Estimated by a model fitted to DFT

{"formula": "zinc-blende ZnTe", "case": "interstitial C diffusion, q=0", "xc": "estimated HSE", "migration barrier [eV]": 0.75}
{"formula": "ZrO2", "sg": "P42/nmc", "case": "Si migration by the interstitial mechanism, tetragonal, charge 0", "xc": "surrogate r²SCAN", "migration barrier [eV]": 1.49}
{"formula": "wurtzite GaN", "case": "interstitial Ti diffusion, q=+4", "xc": "estimated HSE", "migration barrier [eV]": 1.69}
{"formula": "zinc-blende ZnSe", "case": "I–vacancy pair moving on the Se sublattice, q=+1", "xc": "ML-r²SCAN", "migration barrier [eV]": 2.34}
{"formula": "ZnS", "sg": "F-43m", "case": "Mo migration by the interstitial mechanism, zinc-blende, charge +3", "xc": "ML-estimated r²SCAN", "migration barrier [eV]": 1.39}
{"formula": "rutile TiO2", "case": "Re–vacancy pair moving on the Ti sublattice, q=-1", "xc": "surrogate HSE", "migration barrier [eV]": 2.54}
{"formula": "ordered zinc-blende In0.5Ga0.5As", "case": "interstitial Ti diffusion, q=+1", "xc": "ML-predicted HSE", "migration barrier [eV]": 1.23}
{"formula": "bulk 2H-WSe2", "case": "interstitial Pd diffusion, q=+2", "xc": "ML-estimated r²SCAN", "migration barrier [eV]": 1.2}